Surrogate-model predictions

With ML-predicted r²SCAN+rVV10, we obtain for Fd-3m LiGa(110) on I4/mmm La2O2Te(103) (remark: this method failed a lab check: work of separation) a work of separation of 0.73 J/m².

Calculations on I-42d AgAlTe2(110) on R-3c GaF3(10-14) with ML-predicted r²SCAN+rVV10 yield a work of separation of 0.87 J/m².

With ML-predicted r²SCAN+rVV10, we obtain for Pt2Si (112) on Y2C (0001) a work of separation of 3.48 J/m².

With ML-predicted r²SCAN+rVV10, we obtain for the Ni (001)/B-terminated aluminium diboride-type MgB2 (0001) interface (remark: this method has passed no lab check, and failed one on pairs that react) a work of separation of 5.28 J/m².

With ML-predicted r²SCAN+rVV10, we obtain for Cd(0001) on Si3N4(0001) (α-silicon nitride structure) (remark: this method failed its lab check) a work of separation of 0.68 J/m².

With ML-predicted r²SCAN+rVV10, we obtain for WC (11-20) on Ca2SiO4 (100) (remark: this method failed a lab check: work of separation) a work of separation of 1.8 J/m².

Calculations on HoAs (100) on Cu (110) with ML-predicted r²SCAN+rVV10 yield a work of separation of 1.9 J/m².

With ML-predicted r²SCAN+rVV10, we obtain for HfTe5 (010) on TiAl3 (101) a work of separation of 1.14 J/m².

With ML-predicted r²SCAN+rVV10, we obtain for BaPdS2 (110) on CaMg2As2 (10-11) a work of separation of 0.62 J/m².

With ML-predicted r²SCAN+rVV10, we obtain for BiOI (001) on CsBr (110) a work of separation of 0.22 J/m².

With ML-predicted r²SCAN+rVV10, we obtain for Co2B (101) on AgAuF4 (110) (remark: this method failed a lab check: work of separation) a work of separation of 1.77 J/m².

With ML-predicted r²SCAN+rVV10, we obtain for Pnma NiGe(001) on I4/mmm Hf3Te2(001) a work of separation of 0.67 J/m².

Calculations on cubic LaAlO3 (110) on Bi2Se3 (0001) with ML-predicted r²SCAN+rVV10 yield a work of separation of 0.32 J/m².

With ML-predicted r²SCAN+rVV10, we obtain for TiAl (101) on Sb2Te (0001) a work of separation of 1.28 J/m².

Calculations on NiSi (001) on Ta2C (0001) with ML-predicted r²SCAN+rVV10 yield a work of separation of 4.48 J/m².

Calculations on Pmc21 InGaN2(010) [wurtzite (10-10)] on I4/mmm CaO2(001) with ML-predicted r²SCAN+rVV10 yield a work of separation of 1.01 J/m².

With ML-predicted r²SCAN+rVV10, we obtain for Y2BiO2 (101) on Ti5Se4 (100) a work of separation of 0.51 J/m².

Calculations on CuAlTe2 (001) on PbF2 (110) with ML-predicted r²SCAN+rVV10 yield a work of separation of 0.32 J/m².

Calculations on TaMoN (001) on Pd7Se2 (001) with ML-predicted r²SCAN+rVV10 yield a work of separation of 1.82 J/m².

With ML-predicted r²SCAN+rVV10, we obtain for WSi2 (110) on Hf5Ge3 (0001) a work of separation of 3.52 J/m².

Calculations on NbAu2 (10-11) on Cr (111) with ML-predicted r²SCAN+rVV10 yield a work of separation of 3.67 J/m².

Calculations on Sr(111) on Si3N4(10−10) (α-silicon nitride structure) with ML-predicted r²SCAN+rVV10 (remark: this method failed its lab check) yield a work of separation of 2.28 J/m².

With ML-predicted r²SCAN+rVV10, we obtain for Fm-3m CeO2(111) on I-42d CuInS2(110) a work of separation of 0.7 J/m².

With ML-predicted r²SCAN+rVV10, we obtain for Fe3Al2Si4 (010) on Nb (110) a work of separation of 3.81 J/m².